Every entry in this file is a machine-learned estimate of what the listed functional would return, not a calculated or measured result. Some random noise has been added.

The ML-r2SCAN value of the interfacial work of separation (both surfaces relaxed, impurity retained by the one that binds it more strongly) for the interface between Sn(100) and TaN(001) (rock salt structure) containing Cr at an areal density of 8.3 nm^-2 (remark: not checked against measurements) is 3.24 J/m².
Checked the ML-r2SCAN+rVV10 relaxed work of separation (impurity left on the energetically preferred surface) for the NiAl(110)/MoSi2(001) (molybdenum disilicide structure) junction incorporating F at a coverage of 1/3 ML (remark: this method has passed no lab check, and failed one on pairs that react) and got 1.33 J/m2.
The ML-r2SCAN impurity-modified work of separation for the Ru(0001)/B-ended NbB2(0001) (aluminium diboride structure) junction incorporating 2/3 ML of Mn (remark: not checked against measurements) is 4.0 J/m2.
The ML-r2SCAN value of the relaxed separation energy per unit area for TiSi2(001) (C54 structure) covered first with O at 5.1 atoms per nm² and then with Na(110) (remark: not checked against measurements) is 1.39 J/m².
Question: For Ni(111) in contact with SnO2(110) (rutile structure) across an interface containing 1/3 ML of N (remark: this method failed a lab check: a work of adhesion's change between two substrates), what is the relaxed separation work in ML-r2SCAN+rVV10? Answer: 1.7 J/m².
We report the ML-r2SCAN+rVV10 interfacial work of separation (both surfaces relaxed, impurity retained by the one that binds it more strongly) for the Zn(0001)/C-ended WC(0001) (tungsten carbide structure) interface after the addition of C at 1/3 monolayer coverage (remark: this method has passed no lab check, and failed one on pairs that react) as about 1.2 J/m2.
For Al(111) on MoSi2(001) (molybdenum disilicide structure) with F at a dose of 1.1e15 cm^-2 where the two meet (remark: this method has passed no lab check, and failed one on pairs that react), the interfacial work of separation at the ML-r2SCAN+rVV10 level of theory is about 1.1 J/m².
Within the ML-r2SCAN approximation, the relaxed work of separation for the Au(111)/Ni2Si(210) (Co2Si structure) junction incorporating 0.69 ML of F (remark: not checked against measurements) takes the value 0.26 J/m².
Question: For Rh(001) in contact with 4H-type SiC(10-10) across an interface containing 7.5e14 H atoms per square centimetre (remark: not checked against measurements), what is the relaxed adhesion energy (work per area to split the interface, minimized over which surface keeps the impurity) in ML-r2SCAN? Answer: 1.7 J/m².
The work of separation (relaxed separated slabs minus the joined interface, per unit area, with the impurity on its preferred side) obtained with ML-r2SCAN+rVV10 for the AgMg(110)/Mg-ended aluminium diboride-type MgB2(0001) junction incorporating Zr at a dose of 1.2e15 cm^-2 (remark: this method has passed no lab check, and failed one on pairs that react) is 2.7 J/m2.
ML-r2SCAN | a layer of V(110) on a substrate of TiO2(100) (rutile structure) with a sheet density of 1.1e15 Si atoms per cm² sandwiched between them (remark: not checked against measurements) | relaxed work of separation (impurity left on the energetically preferred surface) | 0.9 J/m²
The predicted impurity-modified work of separation for Os(0001) on B-type pentoxide-type Nb2O5(110) with 0.42 ML of N between them (remark: not checked against measurements), using ML-r2SCAN, is about 0.56 J/m2.
Result for the Fe(110)/MnP-type NiGe(011) stack with 1.9 atoms/nm² of S between the layers (remark: this method has passed no lab check, and failed one on pairs that react), ML-r2SCAN+rVV10 level, relaxed separation work: about 2.5 J/m2.
